ML-r2SCAN predicts that amorphous MgO-GeO2-B2O3 (molar ratio 63.9:31.4:4.7) (remark: a learned potential made the glass) has a zero-frequency dielectric constant of 9.3.

ML-HSE06 + spin-orbit coupling predicts that the In0.25Al0.625Ga0.125As/Al0.4375Ga0.5625As0.375P0.625 interface, (001) orientation, at the in-plane lattice constant of In0.375Al0.625As (remark: this method failed a lab check) has a valence band offset E_v(first layer) − E_v(second layer) of -0.07 eV.